A fitted model's guesses for possibly hypothetical materials (not first-principles results).

ML-r2SCAN run on B3 Os2 Ru1 Zr3 [I-42m] finished: spectral width of the hyperbolic regime = 0.021 eV